# Approximate values from a learned model for known or invented materials (not first-principles results)

Sc4In2O9 (P-3c1), Fe on Sc's site
functional: ML-hybrid DFT (HSE06)
remark: further charges may be stable
transition level below conduction band (0/-1): 1.78 eV

Ca<sub>2</sub>Ag<sub>4</sub>Ga<sub>3</sub>Sr (P-4m2)
functional: ML-DFT (r2SCAN)
interband ε2 (1 eV): 30.6